Values estimated by a neural network for real and hypothetical materials:

At the ML model of the study of adsorption in HSE06 (starting from r²SCAN+rVV10's structures) level, the (0001) trigonal Tl$_{2}$SnAs$_{2}$O$_{6}$ surface (space group P$\bar{3}$m1) shows a ΔE$_{ads}$(CO) at the HSE06 level of -0.05 eV.